Crystal	System	Functional	Enthalpy of dissolution of the solute from its elemental form [eV]
Pd	isolated Sn impurity	ML-r²SCAN	-2.04
bcc Cr	isolated Mn impurity	ML-r²SCAN	0.26